A fitted model's guesses for materials that may not exist (not calculations):

[ML-r²SCAN] Sc3OS (Cmcm): plasma frequency = 2.75 eV
[ML-r2SCAN+rVV10] BaZn2Si2Bi4 (C2/m): plasma frequency = 4.15 eV
[ML-r²SCAN] TiPSe (Immm): plasma frequency = 1.23 eV
[ML-r²SCAN] SnY3Hf12 (Pmmm): plasma frequency = 2.69 eV
[ML-r²SCAN] Sr3Re4Tc6O26 (P21/m): plasma frequency = 1.00 eV
[ML-r²SCAN] Y5CoAu4 (P4/mmm): plasma frequency = 4.38 eV
[ML-r²SCAN] Ir8Y3Sr (P2/c): plasma frequency = 2.38 eV
[ML-r²SCAN] CeMnFeB6 (Pbam): plasma frequency = 1.56 eV
[ML-r²SCAN] Ag5In4Sc (P4/mmm): plasma frequency = 5.87 eV
[ML-r2SCAN+U] CrAg2O2 (P-3m1): plasma frequency = 3.98 eV
[ML-r²SCAN] Ga3CuPd4Sr2 (P-4m2): plasma frequency = 4.64 eV
[ML-r²SCAN] Zn9In4La11 (Cmmm): plasma frequency = 2.19 eV
[ML-r²SCAN] BaMg4Si2Sn4Au3 (Pmmm): plasma frequency = 4.02 eV
[ML-r²SCAN] IrAl11Sc3Zr5Mg (C2/m): plasma frequency = 2.62 eV
[ML-r²SCAN] AgSnV2N (P4/mmm): plasma frequency = 2.42 eV
[ML-r²SCAN] Pd6CoV (P4/mmm): plasma frequency = 3.63 eV